A fitted model's guesses for materials that may not exist (not calculations).

| Formula | Space group | Functional | Remark | Result |
|---|---|---|---|---|
| amorphous Ni47Nb53 | - | ML-r2SCAN | a learned potential made the glass | formation energy -0.04 eV per atom |
| C12H14P2O3S3 | P-1 | ML-r²SCAN+rVV10 | - | effective mass of holes 8.1 m0 |
| amorphous Nb29Se44S12Te15 | - | ML-r2SCAN | a learned potential made the glass | static k value 17.6 |
| BiBr2F4Sb | No. 2 | ML-r2SCAN | - | effective mass of electrons 0.86 m0 |